Surrogate-model predictions

Compound & System & Functional & Result \\
\hline
wurtzite GaN & complex of a Ga atom at an interstitial site and a K interstitial & ML-HSE06 & binding energy of the complex formed via Ga_i(+1) + K_i(+1) → Ga_i–K_i(+2) -0.15 eV \\
monoclinic HfO2 & K_Hf substitution next to a missing oxygen atom & ML-estimated HSE06 & binding energy of the pair in charge state -2 2.03 eV \\